A fitted model's guesses for known or invented materials

Ag1 As3 Pt4 Sr2 [P$\bar{4}$m2] by ML-r2SCAN -> G 24 GPa
Pd1 V1 Y1 [Pmma] by ML-r2SCAN -> G 36 GPa
Mn2Rh6B [Fm-3m] by ML-r2SCAN -> G 94 GPa
Fe8 La1 N8 Ni1 Rh3 Y3 [Cmmm] by ML-r2SCAN -> G 88 GPa
Au1 Sc1 Zn2 [Fm$\bar{3}$m] by ML-r2SCAN -> G 33 GPa
I3 Nb1 S1 [Pna2$_{1}$] by ML-r²SCAN+D4 -> G 6 GPa
Cd2AsBr [I-42d] by ML-r2SCAN -> G 8 GPa
Ca4 Dy6 Hf2 Mn3 O26 Pd3 [P$\bar{1}$] by ML-r2SCAN -> G 71 GPa
Al3 Mg7 Mn1 Ni2 Sc1 [Imm2] by ML-r2SCAN -> G 42 GPa
MnGaLiTe4 [P-1] by ML-r²SCAN+rVV10 -> G 11 GPa
Hf3 O23 Ta8 V4 [P$\bar{3}$m1] by ML-r2SCAN -> G 96 GPa
Bi4 Co9 V3 [P3m1] by ML-PBEsol -> G 40 GPa